A fitted model's guesses for materials that may not exist:

a-Ge23In25Se52 by ML-r2SCAN+rVV10 (remark: a learned potential made the glass) → modulus of elasticity 33.3 GPa
LaNb2GaO8 (No. 155), (10-11) face, from the bulk band edges by ML-HSE06 hybrid DFT → ionization energy 8.27 eV
Sc3Co8Ni (No. 160) by ML-r2SCAN meta-GGA → Drude plasma energy ħΩ_p 3.08 eV
Ni2GaSbO6 (No. 146) by ML-HSE06 hybrid DFT → estimated energy band gap 3.46 eV
Mo(SnSe4)Sn (No. 129) by ML-r2SCAN+U → bulk modulus B0 35.9 GPa
Sr15PbCo8Nb8O48 (No. 216) by ML-HSE06 hybrid DFT → estimated energy band gap 3.30 eV
Sr3Pt3Ga8 (No. 9) by ML-r2SCAN meta-GGA → Drude plasma energy ħΩ_p 2.98 eV
amorphous Ga26Te74 by an ML model of a learned potential → density (d) 5.36 g/cm^3
P-doped Al at 550 K by ML-r2SCAN meta-GGA → grain boundary segregation free energy -0.59 eV
a-Al2O3 covered by crystalline Mo3Si, with 4.5 interfacial O atoms per nm² by ML-r2SCAN meta-GGA (remark: a learned potential made the glass) → work per unit area to separate the interface without relaxation 2.04 J/m²
Sr2La3Sn2Au7 (No. 107) by ML-r2SCAN meta-GGA → modulus of elasticity in shear 21.1 GPa
a-SiO2-Na2O-TiO2-ZrO2 (11.1 mol% Na2O, 11.1 mol% TiO2 and 8.9 mol% ZrO2, balance SiO2) by ML-r2SCAN+rVV10 (remark: a learned potential made the glass) → modulus of elasticity 61 GPa
Au3Cu in contact with InAlP2(001) by ML-r2SCAN with HSE06 band edges (remark: this method failed a lab check) → Schottky barrier height for electrons 1.29 eV
Ba3Sr3Si2Ir2O12 (Cc) by ML-DFT (PBEsol) → modulus of elasticity in shear 48.4 GPa
MnNi2Si3 (No. 62), (120) face by ML-r2SCAN meta-GGA → surface energy σ 1.74 J/m²
film of Hf(10-11) on InP(110) by ML-r2SCAN+rVV10 with HSE06 band edges (remark: this method failed a lab check) → Schottky barrier height for electrons 0.34 eV
Ti4Nb2O13 (C2/c) by ML-r2SCANh → static dielectric constant ε0 94
ML WS2 in contact with As(01-12) by ML-r2SCAN+rVV10 → energy per unit area to separate the interface into unrelaxed slabs 0.36 J/m²
a-Al2O3-MgO (41.3 mol% MgO, balance Al2O3) by ML-r2SCAN meta-GGA (remark: a learned potential made the glass) → DC dielectric constant 8.7
AsTeSe2 (No. 15), (010) face, from the bulk band edges by ML-HSE06 hybrid DFT → ionization energy 5.36 eV
MgAlSi4Mo24 (No. 8) by ML-r2SCAN meta-GGA → Drude plasma energy ħΩ_p 3.74 eV
La4HfN5 (No. 79), (112) face by ML-r2SCAN meta-GGA → surface energy σ 0.87 J/m²
CoRh6Te2 (I4mm) by ML-r2SCAN meta-GGA → bulk modulus B0 168 GPa
Mn5Be4AgBi4Pd16 (P3m1) by ML-r2SCAN meta-GGA → room-temperature resistivity 30.3 μΩ·cm